Properties predicted by machine learning:

ML-r²SCAN+rVV10 gives the Ta(110)/TaN-ended TaN(10−11) (tungsten carbide type) interface (remark: this method failed a lab check) a work of separation of 4.25 J/m².
ML-r²SCAN+rVV10 gives the Ca(001)/Al-ended γ-LiAlO2-structured LiAlO2(101) interface (remark: this method failed a lab check) a work of separation of 1.79 J/m².
ML-r²SCAN+rVV10 gives the CuZn(110)/tugarinovite-structured WO2(111) interface (remark: this method failed a lab check) a work of separation of 1.40 J/m².
ML-r²SCAN+rVV10 gives the Ti(0001)/rhombohedral MoB2-structured MoB2(01−12) interface (remark: this method failed a lab check) a work of separation of 5.18 J/m².
ML-r²SCAN+rVV10 predicts that Zr(0001) on KCl(001) (rock salt structure) (remark: this method failed a lab check) has a work of separation of 0.49 J/m².
ML-r²SCAN+rVV10 gives Al(111) on SnO2(101) (rutile structure) (remark: this method failed a lab check) a work of separation of 2.55 J/m².
ML-r²SCAN+rVV10 gives the Zn(0001)/rhombohedral MoB2-structured MoB2(10−14) interface (remark: this method failed a lab check) a work of separation of 2.09 J/m².
ML-r²SCAN+rVV10 predicts that the Pd(111)/TaN-ended TaN(0001) (ε-TaN type) interface (remark: this method failed a lab check) has a work of separation of 2.57 J/m².